Estimated by a model fitted to DFT

Compound, Method, Remark, Work of separation W_sep [J m-2]
film of cubic Co(110) on rhombohedral BaSiF6(10-10), ML-r²SCAN+rVV10, this method failed a lab check: work of separation, 0.32
P4/mmm TaRu(101) on I-42d AgGaS2(110), ML-r²SCAN+rVV10, this method failed a lab check: work of separation, 2.39
film of cubic NiMnSb(111) on monoclinic Cu2GeS3(010), ML-r²SCAN+rVV10, this method failed a lab check: work of separation, 1.96
film of cubic ZrO2(111) on 4H SiC(0001)A, ML-r²SCAN+rVV10, -, 3.08